These calculated values have been blurred a little, so none is exact.

Based on approximate HSE06, the binding energy (positive if they attract) (between neutral defects) for Y_Hf-Hᵢ in hafnon (hafnium orthosilicate) is estimated at 5.86 eV.
If approximate HSE06 is used for Sn on Ga's site next to Sn on Ga's site in zinc-blende GaAs (F-43m), the resulting binding energy (positive if they attract) (between neutral defects) is -0.5 eV.
The table lists the approximate HSE06 binding energy (positive if they attract) (between neutral defects) for Cl_O-Ge_Al in alpha-aluminium oxide as 3.9 eV.
Approximate HSE06 puts the binding energy (positive if they attract) (between neutral defects) for Al_Zn-Si_Zn in B4 zinc(II) oxide at about -1.9 eV.
System: In_Ga-Beᵢ in hexagonal gallium(III) nitride; functional: approximate HSE06; binding energy (positive if they attract) (between neutral defects): about 0.0 eV.
Approximate HSE06 binding energy (positive if they attract) (between neutral defects) for N_O-Zn_In in cubic indium sesquioxide: 1.2 eV.
Checked the approximate HSE06 binding energy (positive if they attract) (between neutral defects) for Sc_Hf-Si_Hf in o-hafnium dioxide (Pca2₁) and got about 0.6 eV.
The short answer is that the approximate HSE06 binding energy (positive if they attract) (between neutral defects) for N_O-Si_Ga in β-gallia is 1.8 eV.
Approximate HSE06 predicts the binding energy (positive if they attract) (between neutral defects) for P_N-Gaᵢ in wurtzite gallium(III) nitride (P6₃mc) to be about 0.6 eV.
Applied to As_Ge-Hᵢ in rutile germanium oxide (P4₂/mnm), approximate HSE06 gives the binding energy (positive if they attract) (between neutral defects) as 1.3 eV.
For Al_Zn-Cl_Te in ZnTe (zinc telluride) (F-43m) (remark: the host may rearrange around Al_Zn–Cl_Te(0); Al_Zn–Cl_Te can rearrange into a lower defect), the binding energy (positive if they attract) (between neutral defects) expected from approximate HSE06 is about 1.83 eV.
For Ge_In-Mo_In in bixbyite indium sesquioxide, the binding energy (positive if they attract) (between neutral defects) expected from approximate HSE06 is -0.68 eV.
Next is Ca_Zr-Ca_Zr in monoclinic zirconium oxide (P2₁/c) (remark: the host may rearrange around Ca_Zr–Ca_Zr(0); the host may rearrange around Ca_Zr(0)), where approximate HSE06 puts the binding energy (positive if they attract) (between neutral defects) at about 0.24 eV.
The approximate HSE06 functional places the binding energy (positive if they attract) (between neutral defects) for Al_Zn-Na_Zn in zincite (zinc(II) oxide) (remark: a level of Na_Zn may be missing) at 3.11 eV.
The table lists the approximate HSE06 binding energy (positive if they attract) (between neutral defects) for P on Ge's site next to P on Ge's site in diamond-cubic Ge (Fd-3m) as about 0.44 eV.
